At the ML-DFT-r2SCAN level, LaMg2Co [Cmcm, No. 63] shows a bulk elastic modulus of 44.4 GPa.
At the ML-r2SCAN+U+rVV10 level, CuTeCl5 [C2, No. 5] shows a bulk elastic modulus of 17.7 GPa.
At the ML-r2SCAN+U level, Cu2Zn3NiN4O16 [C2/m, No. 12] shows a bulk elastic modulus of 83 GPa.
According to ML-DFT-r2SCAN, Y2Pd3RhB2 [R-3m] has a bulk elastic modulus of 153 GPa.